# Estimates from a network trained on simulations for possibly hypothetical materials (not simulated directly)

Compound & Symmetry & System & Functional & Remark & Result \\
\hline
CdS/InAs on ZnSe(001) & - & - & ML-HSE06 + spin-orbit coupling & this method failed a lab check & ΔE$_v$ (CdS relative to InAs) -1.63 eV \\
(100)-oriented ordered Hf$_{1.5}$Zr$_{0.5}$Ni surface & I4/m, No. 87 & - & ML-DFT (r2SCAN) & - & surface energy γ 1.99 J m⁻² \\
C16H13ClO2 & P21 & - & ML-r²SCAN+rVV10 & - & estimated energy band gap 2.92 eV \\
ZnCaPF & P4/nmm, No. 129 & Fe$_{\mathrm{Zn}}$ defect & ML-r²SCAN with HSE06 band edges & further charges may be stable & (0/-) defect level above the top of the valence band 1.41 eV \\
Sn(IO3)4 & P-1 & Sb on Sn's site & ML-hybrid DFT (HSE06) & further charges may be stable & (+/0) defect level above the top of the valence band 3.04 eV \\
(001)-oriented Ta$_2$FeAgO$_7$ surface & P$\bar{1}$, No. 2 & from the bulk band edges & ML-hybrid DFT (HSE06) & - & E$_{vac}$ − E$_{VBM}$ 7.28 eV \\
Mn$_2$TeS$_2$ & Immm, No. 71 & - & ML-DFT (r2SCAN) & - & ω$_p$ 3.22 eV \\
interface between PtSn$_4$ and 6H-SiC(000$\bar{1}$) & - & - & ML-DFT (r2SCAN) & - & interfacial energy 1.58 J m⁻² \\